Estimated by a model fitted to DFT

estimated r²SCAN+rVV10 run on P63/mmc Tb(10-10) on P6/mmm HfB2(10-11) finished: work of interfacial separation = 3.27 J m-2
estimated r²SCAN+rVV10 run on hexagonal Dy(0001)/rhombohedral Al2O3(0001) (remark: this method failed a lab check: work of separation) finished: work of interfacial separation = 2.11 J m-2
estimated r²SCAN+rVV10 run on I-42d CuInSe2(101) on P-4m2 AlInAs2(100) [zincblende (110)] finished: work of interfacial separation = 0.75 J m-2
estimated r²SCAN+rVV10 run on P63/mmc Ti(0001) on Pnma ZrGe(110) finished: work of interfacial separation = 3.28 J m-2
estimated r²SCAN+rVV10 run on tetragonal FePd(001)/chalcopyrite CuBS2(110) (remark: this method failed a lab check: work of separation) finished: work of interfacial separation = 2.25 J m-2
estimated r²SCAN+rVV10 run on trigonal Mg3Sb2(01-11)/stannite-type Cu2CdSnTe4(001) finished: work of interfacial separation = 0.32 J m-2
estimated r²SCAN+rVV10 run on hexagonal Ru(10-11)/CrSi2-type TaGe2(10-11) finished: work of interfacial separation = 4.43 J m-2
estimated r²SCAN+rVV10 run on Co(0001)/NiGe(111) (remark: this method has passed no lab check, and failed one on pairs that react) finished: work of separation (WoS) = 3.4 J m-2
estimated r²SCAN+rVV10 run on tetragonal ZrAl3(001)/hexagonal Hf(0001) finished: work of interfacial separation = 4.02 J m-2
estimated r²SCAN+rVV10 run on cubic HoTl(111)/α-B6O(10-11) (remark: this method failed a lab check: work of separation) finished: work of interfacial separation = 3.23 J m-2
estimated r²SCAN+rVV10 run on face-centered cubic Pt(110)/CrB-type NiB(010) finished: work of interfacial separation = 4.32 J m-2
estimated r²SCAN+rVV10 run on orthorhombic CaAg(001)/monoclinic TaSb2(001) finished: work of interfacial separation = 1.78 J m-2
estimated r²SCAN+rVV10 run on trigonal IrGe4(0001)/cubic Ge(111) (remark: this method failed a lab check: work of separation) finished: work of interfacial separation = 1.91 J m-2
estimated r²SCAN+rVV10 run on hexagonal Zr5Al3C(10-10)/orthorhombic AgCuS(110) (remark: this method failed a lab check: work of separation) finished: work of interfacial separation = 2.62 J m-2
estimated r²SCAN+rVV10 run on Pb(001)/Ti-terminated CaTiO3(010) (remark: this method failed a lab check: a work of adhesion's change between two substrates) finished: work of separation (WoS) = 0.45 J m-2
estimated r²SCAN+rVV10 run on tetragonal TaAs(001)/orthorhombic InOF(101) (remark: this method failed a lab check: work of separation) finished: work of interfacial separation = 3.05 J m-2